Properties predicted by machine learning for known or invented materials

According to ML-r2SCAN, Fe6PtSi (P4/mmm) has a bulk modulus of 185 GPa.

At the ML-r2SCAN+U level, Pr16CuNi7O32 (P-1) shows a bulk modulus of 144 GPa.